Estimates, from a fitted model

Columns: ML-estimated formation enthalpy [eV atom⁻¹]; ML-estimated thermal conductivity κ [W/(m K)]; ML-estimated incompressibility [GPa]; ML-estimated Debye temperature θ_D [K]
Cs₆BAs₃ -0.51 0.51 15.5 111
HfAl₁.₉₆Zn₁.₀₄ -0.44 64 110 416
EuI₃ (europium(III) iodide) (R3̄) -1.48 0.96 15.2 113
Sc₂₅FeO₃₉ -3.84 9.7 185 668
Fe₃Ru (P4₂/mnm) 0.04 36.9 175 439
CsC -0.02 1.55 14.7 123
Ba₅Pd₂ -0.38 0.58 16.1 116
Ni₂WS₅ -0.53 4.88 29.3 246
Rh₃S -0.23 9.5 202 326
Zr₃FeHN₅ -1.31 6.2 195 514
Sm₂WSe₄S -1.50 1.32 75 235
Sm₂Ge₂S₇ -1.33 1.15 49.0 269
Hf₃P₄ -1.25 5.2 135 351
Na₂ReBr₆ (sodium hexabromorhenate) -1.06 0.73 16.1 133
Ni₇Ge₃ -0.29 15.9 181 367
SeHg₂ -0.13 0.96 33.1 117